Estimates, from a fitted model

Columns: ML-estimated compression modulus [GPa]; ML-estimated highest Γ-point phonon frequency [cm⁻¹]; ML-estimated formation energy [eV per atom]
Sm2Co0.3Sn1.7O7 is 189, 731, -2.83
KFe1.97Co0.03As2 is 40.7, 298, -0.37
Nb2PNO6 is 86, 1262, -2.49
NiHO2 is 106, 1733, -1.09
CaCoGa5 is 80, 276, -0.37
La2SnNi2 is 68, 189, -0.54
P5Rh4 is 190, 470, -0.68
CeAlS3 is 71, 444, -1.92
SrHfB2O6 is 110, 1290, -3.25
HfGa2O5 (P21/c) is 174, 842, -2.81
ZrSnO4 is 199, 762, -2.90
CoEuO3 is 177, 630, -2.42
Sm2Hf2TeO9 is 132, 778, -3.24
Zn0.1Cu0.9CrFeO4 is 169, 679, -1.76
SrSc2O4 (strontium scandate) is 151, 670, -3.73
Pb0.3Sn0.7F2 is 23.4, 457, -2.32
Nb0.12Mo0.88 is 253, 277, -0.06
CuBr2O6 is 23.2, 928, -0.17
Pd0.8Cu0.2 is 180, 220, -0.05
Mn0.7Fe0.3Te is 34.3, 219, -0.42
Na2GePO5 is 63, 1130, -2.37
In7Mo3 is 101, 234, 0.02
Ca1.1Mg0.987Fe0.01Mn0.002C1.901O6 is 96, 1474, -2.41
Rh2.696Au0.112Ni0.336Sn0.856 (No. 221) is 205, 243, -0.29